Machine-learning estimates, not calculations

wurtzite GaN, Fe-on-Ga substitution adjacent to La substituting for Ga | ML-estimated HSE06 | equilibrium binding energy at the valence band's top 0.44 eV